Output of a DFT surrogate (not first-principles results):

BiXe₈Br₇F₅₆ (110) (I4, no. 79)
functional: ML-r2SCAN+rVV10
γ_surf: 0.15 J m-2

amorphous Pb46Sb45Bi9 oxide
functional: ML-r2SCAN with HSE06's shift
remark: a learned potential made the glass; this method failed a lab check
predicted Tauc gap: 3.18 eV

Ta₃BN₂ (Cmcm, no. 63)
functional: ML-r2SCAN, quasi-harmonic to first order
αV/3 at 300 K (r2SCAN): 5.3 ppm/°C

melt-quenched amorphous silicon scandium titanium oxynitride (Sc/(Si+Sc+Ti) = 0.13, Ti/(Si+Sc+Ti) = 0.04, N/(N+O) = 0.3)
functional: an ML model of a learned potential
mass density: 2.69 g/cc